ML estimates (not simulated directly).

Task: estimate the ML-r2SCAN with HSE06 band edges result for YRh5 on Si(111) (remark: this method failed a lab check).
Answer: Φ_Bn 0.55 eV

Task: estimate the ML-r2SCAN with HSE06 band edges result for FeCo2Al on Si(001), with interfacial B (remark: this method failed a lab check).
Answer: Φ_Bn 0.55 eV

Q: What does ML-r2SCAN with HSE06 band edges give for MnSi on GaAs(001) (remark: this method failed a lab check)?
A: The Φ_Bn is 0.64 eV.

Task: estimate the ML-r2SCAN with HSE06 band edges result for V3Pd on AlN(0001) (remark: this method failed a lab check).
Answer: Φ_Bn 2.59 eV

Task: estimate the ML-r2SCAN with HSE06 band edges result for TaRh3 on ZnS(001) (remark: this method failed a lab check).
Answer: Φ_Bn 1.11 eV

Task: estimate the ML-r2SCAN with HSE06 band edges result for YGa2 on InAs(001) (remark: this method failed a lab check).
Answer: Φ_Bn -0.59 eV

Task: estimate the ML-r2SCAN with HSE06 band edges result for La2Sn5 on β-Ga2O3(100) (remark: this method failed a lab check).
Answer: Φ_Bn 0.27 eV

Q: What does ML-r2SCAN with HSE06 band edges give for FeB4 on 4H-SiC(000-1) (remark: this method failed a lab check)?
A: The Φ_Bn is 1.06 eV.